C$_{21}$H$_{24}$O$_{8}$S$_{2}$ (P1) by ML-HSE06 => electronic contribution to the dielectric constant 2.63
C$_{8}$H$_{10}$Br$_{2}$CdN$_{6}$O$_{2}$ (P-1) by ML-r2SCAN => electronic contribution to the dielectric constant from r2SCAN 2.93
PdCoP$_{2}$O$_{7}$ (P-1) by ML-r2SCAN => electronic contribution to the dielectric constant 3.87
Co$_{2}$MgCaF$_{8}$ (Cmmm) by ML-PBEsol+U => electronic contribution to the dielectric constant 2.34
Y4Mn3Te2PdO20 (Cmmm) by ML-HSE06 => electronic contribution to the dielectric constant 4.87
CaCu$_{3}$P$_{4}$O$_{14}$ (P2$_{1}$/c) by ML-HSE06 => electronic contribution to the dielectric constant 2.96
V$_{4}$Mg$_{12}$Te$_{4}$As$_{3}$P$_{9}$ (R3m) by ML-r2SCAN and r2SCAN+rVV10 => electronic contribution to the dielectric constant 10.4
PdTi7Hf16O48 (P2) by ML-r2SCAN => electronic contribution to the dielectric constant from r2SCAN 5.41
Cd$_{2}$GeTe$_{4}$ (I-42m) by ML-HSE06 => electronic contribution to the dielectric constant 8.1
Sc$_{3}$Gd$_{3}$Cs$_{2}$Se$_{7}$N$_{2}$ (C2/m) by ML-r2SCAN+rVV10 and PBEsol => electronic contribution to the dielectric constant 7.25
ordered Ge$_{0.5}$Si$_{0.5}$N (Pna2$_{1}$) by ML-r2SCAN => electronic contribution to the dielectric constant from r2SCAN 5.62
LaYZrMnSe6 (P-1) by ML-r2SCAN and HSE06 => electronic contribution to the dielectric constant 7.89
LiYbP$_{4}$O$_{12}$ (lithium ytterbium polyphosphate) (Ccc2) by ML-r2SCANh => electronic contribution to the dielectric constant 2.45
ordered Ba$_{0.5}$Ca$_{1.5}$TeMoO$_{8}$ (I-4) by ML-r2SCAN => electronic contribution to the dielectric constant from r2SCAN 3.52
PaCuTlS$_{3}$ (Cmcm) by ML-r2SCAN => electronic contribution to the dielectric constant 7.21
MgSb$_{2}$Se$_{4}$ (Cmme) by ML-r2SCAN => electronic contribution to the dielectric constant from r2SCAN 11.9